To the reader: each result here is what a machine-learned model estimates the named functional would give, not a calculation or measurement. Some random noise has been added.

Method: ML-predicted r2SCAN; property: best-site segregation energy; structure: an interface between YAu and Si(110) containing interstitial F (remark: an idealized interface); value: -2.0 eV.
In this work, the solute segregation energy (energy with the dopant at its preferred interface site less that with it in the semiconductor) for an interstitial B atom at the ZrW2 (relaxed from COD 1540828)/Si(001) interface (remark: an idealized interface) at the ML-predicted r2SCAN level is -3.4 eV.
ML-predicted r2SCAN puts the segregation energy (energy change on moving the dopant from inside the semiconductor to its most stable interface site) for Sb occupying one Si site at the boundary between Si(110) and a film of ZrSi2 (remark: an idealized interface) at -1.16 eV.
In ML-predicted r2SCAN, the segregation energy (final minus initial energy as the dopant leaves the semiconductor interior for the best interface site) associated with substitutional As on the Si site sitting between the Zr5Ge3 film and the Si(001) surface (remark: an idealized interface) is about -0.7 eV.
The ML-predicted r2SCAN value of the segregation energy per atom (most stable interface position minus a position inside the semiconductor) for a substitutional Se atom at the interface of Si(111) with an overlayer of MoNi4 (remark: an idealized interface) is -2.1 eV.
For the Se_Si substitutional defect at the interface of Mo2B on Si(001) (remark: an idealized interface), the ML-predicted r2SCAN best-site segregation energy is about -1.74 eV.
The ML-predicted r2SCAN number for the dopant segregation energy of the amorphous ScTaO4/Si(001) interface with a single Nb interstitial (remark: an idealized interface; a learned potential made the glass) is about 0.15 eV.
The dopant segregation energy that ML-predicted r2SCAN assigns to Sb at a site normally held by Ge at the BaSi/Ge(111) interface (remark: an idealized interface) is about -1.82 eV.
When Au at an interstitial site located at the Ge(111)/TaSi2 boundary (remark: an idealized interface) is treated with ML-predicted r2SCAN, the segregation energy per dopant atom is -2.4 eV.
With the ML-predicted r2SCAN functional, the segregation energy (dopant energy at the best interface site minus that inside the semiconductor) for an interstitial Au atom at the Ge(110) face beneath a layer of WSi2 (remark: an idealized interface) works out to -2.8 eV.
In this work, the interfacial segregation energy for the Ag interstitial in the interfacial region of WNi4 (relaxed from COD 1523560)/Si(111) (remark: an idealized interface) at the ML-predicted r2SCAN level is -2.2 eV.
What does ML-predicted r2SCAN give for the segregation energy of Se on the Si sublattice at the interface of Si(110) with an overlayer of FeB4 (remark: an idealized interface)? -2.2 eV.
ML-predicted r2SCAN puts the solute segregation energy (energy with the dopant at its preferred interface site less that with it in the semiconductor) for the O_i defect at an interface site in the amorphous Hf0.5Zr0.5O1.45N0.36/Si(001) stack (remark: an idealized interface; a learned potential made the glass) at -1.7 eV.
Checked the ML-predicted r2SCAN interfacial segregation energy for one H atom in an interstitial position at the buried interface of Nb5Si3-covered SiGe(001) (remark: an idealized interface) and got -1.3 eV.
